Surrogate-model predictions

* o-HfO₂ [Pca2₁], nearest-neighbor Cᵢ–Se_O pair: surrogate HSE06 hybrid DFT (remark: shallow levels aren't counted) E(2-/0) - E_VBM 3.83 eV
* 4H-SiC [P6₃mc], nearest-neighbor Feᵢ–B_C pair: surrogate HSE06 hybrid DFT (remark: shallow levels aren't counted) E(0/+) - E_VBM 1.23 eV